{"compound": "NaZrS₂ (100)", "space_group": "I4₁/amd", "method": "ML-r²SCAN", "workfunction [eV]": 3.0}
{"compound": "PtGa2 on AlN(10-10)", "method": "ML-r2SCAN with HSE06 band edges", "remark": "this method failed a lab check", "n-type barrier height [eV]": 3.0}
{"compound": "LiInS₂ (lithium indium disulfide)", "space_group": "Fd3̄m", "system": "v_In, in the growth that favours it most", "method": "ML-r2SCAN+rVV10 with HSE06 band edges", "remark": "further charges may be stable", "energy of defect formation with the Fermi level at the gap centre [eV]": 2.1}
{"compound": "NiCuSi₂", "space_group": "P3̄m1", "method": "ML-r²SCAN", "B_0 [GPa]": 157}
{"compound": "hexagonal AlN(101̄0)/orthorhombic Si₂CN₄(100) stack", "method": "ML-r2SCAN+rVV10 with HSE06 band edges", "valence band offset ΔE_v (positive if lower in Si₂CN₄) [eV]": 0.0}
{"compound": "amorphous Te₇₄Se₁₇As₉", "method": "ML-r2SCAN+rVV10", "remark": "a learned potential made the glass", "density [g/cc]": 5.5}
{"compound": "Zn₃MnCr₈Se₁₆", "space_group": "R3m", "method": "ML-HSE06", "estimated energy gap [eV]": 1.1}
{"compound": "WMo₂C₃", "space_group": "P4/mmm", "method": "ML-r²SCAN", "B_0 [GPa]": 359}
{"compound": "HfGe₂ on an AlGaN₂(101̄0) substrate", "method": "ML-r²SCAN", "specific interface energy γ_i [J m-2]": 0.5}
{"compound": "Ir(111) on CoO-terminated PtCoO₂(011̄1)", "method": "ML-r2SCAN+rVV10", "remark": "this method failed a lab check", "work of separation [J m-2]": 2.6}
{"compound": "Fr₃PaS₄ (110)", "space_group": "Cmmm", "method": "ML-r2SCAN+rVV10", "ionisation energy [eV]": 3.3}
{"compound": "Al₃Zn₃Co₁₂Ir₂", "space_group": "Pm", "method": "ML-r²SCAN", "ω_p [eV]": 4.0}
{"compound": "Ti₃NbO", "space_group": "Pm3̄m", "method": "ML-r²SCAN", "estimated energy gap [eV]": 0.0}
{"compound": "MoSeS (molybdenum sulfoselenide)", "space_group": "P321", "system": "(0001) surface plane", "method": "ML-r2SCAN+rVV10", "ionisation energy [eV]": 5.6}
{"compound": "Cu₂CdGeSe₄ (copper cadmium germanium selenide)", "space_group": "I4̄2m", "system": "In_Cd", "method": "ML-DD-RSH-CAM", "remark": "further charges may be stable", "(+/0) defect level above the top of the valence band [eV]": 1.2}
{"compound": "Sc₄AgLaGa₂", "space_group": "R3̄m", "method": "ML-r²SCAN", "ΔE_f [eV per atom]": -0.4}
{"compound": "RaLaAlO4", "space_group": "P212121", "method": "ML-r²SCAN", "isotropic average of the lattice thermal conductivity tensor at 300 K without isotopic disorder (phonon Boltzmann equation, r2SCAN meta-GGA) [W/(m·K)]": 2.0}
{"compound": "CoAl(110) on Mg-ended KMgF3(001) (cubic perovskite structure)", "method": "ML-r2SCAN+rVV10 with HSE06 band edges", "n-type barrier height [eV]": 4.5}
{"compound": "HgSc7Pr8Te16", "space_group": "C2/m", "method": "ML-r2SCAN+rVV10", "ΔE_f [eV per atom]": -1.5}
{"compound": "ZrGa₂ on a Si(001) substrate", "method": "ML-r2SCAN with HSE06 band edges", "remark": "this method failed a lab check", "n-type barrier height [eV]": 0.2}
{"compound": "Al(111) on MoC(101̄0)", "method": "ML-r2SCAN+rVV10", "remark": "this method failed a lab check", "work of separation [J m-2]": 3.6}
{"compound": "FeOs", "space_group": "Pm-3m", "system": "(110) surface", "method": "ML-r²SCAN", "surface energy σ [J m-2]": 2.9}
{"compound": "ScTe₄Au", "space_group": "F4̄3m", "method": "ML-r²SCAN", "estimated energy gap [eV]": 0.0}
{"compound": "BaTaVO6", "space_group": "P21", "system": "neutral Ta vacancy, Ta-rich", "method": "ML-r²SCAN", "formation energy E_f [eV]": 14.6}